Estimates from a network trained on simulations.

orthorhombic La2HgS4 (Pnma), vacant mercury site, optimal growth conditions for forming the defect by ML-r²SCAN with HSE06 band edges (remark: further charges may be stable) -> formation energy ΔE_f with the Fermi level at the center of the bandgap 1.10 eV
CaS (100) [Fm-3m]/BaO2 (001) [I4/mmm] interface by ML-r²SCAN+rVV10 with HSE06 band edges -> VBO (film relative to the substrate) 0.78 eV
Ga0.8125In0.1875As/In0.375Al0.625As0.4375P0.5625, coherently strained to (001)-oriented GaAs by ML-HSE06 with spin–orbit coupling (remark: this method failed a lab check) -> CBO (second layer relative to the first layer) 0.37 eV
tetragonal Ag16CdBe7Ti8S32 (I-4) by ML-r²SCANh -> heat of formation -0.91 eV per atom
monolayer α-In2Se3 (tetrahedral In down) in contact with VTe2 by ML-r²SCAN+rVV10 with HSE06 band edges (remark: this method failed a lab check) -> electron injection barrier 0.87 eV
RbNdS2 (0001) [R-3m]/Ge3N4 (10-10) [P31c] interface by ML-r²SCAN+rVV10 with HSE06 band edges (remark: 4f levels left out) -> VBO (film relative to the substrate) 0.46 eV
monoclinic Sr2SnSiAs4 (001) surface (C2/c) by ML-r²SCAN -> IP 4.32 eV
GaP0.375As0.625/GaP0.3125As0.6875, coherently strained to (001)-oriented InAs by ML-HSE06 with spin–orbit coupling (remark: this method failed a lab check) -> CBO (second layer relative to the first layer) 0.01 eV
hexagonal Sr3(ScO3)P (P6_3/mmc), neutral vacant scandium site, Sc-rich conditions by ML-r²SCAN -> ΔE_f 8.24 eV
monoclinic SrP2TeO8 (P2_1/c) by ML-HSE06 -> predicted band gap E_g 5.55 eV
orthorhombic RaCu3O4 (100) surface (Cmmm), from the bulk band edges by ML-r²SCAN -> IP 3.59 eV
Fm-3m Cu(111) on Fm-3m Au(100), fit 4 by ML-r²SCAN+rVV10 (remark: this method failed a lab check) -> work of interfacial separation 2.96 J m-2
cubic Rb2PtH6 (Fm-3m) by ML-r²SCAN+rVV10 -> heat of formation -0.45 eV per atom
RbF (100) [Fm-3m]/Cu2HgSiSe4 (110) [Pmn2_1] interface by ML-r²SCAN+rVV10 with HSE06 band edges -> VBO (film relative to the substrate) -3.28 eV
monoclinic VCrAs4 (010) surface (Cm) by an ML model of the study of adsorption in HSE06+D4 (starting from r²SCAN's structures) -> CO adsorption energy (HSE06+D4) -1.42 eV
monoclinic Na2AgOF5 (Cm) by ML-r²SCAN+U and HSE06 -> static k value 5.11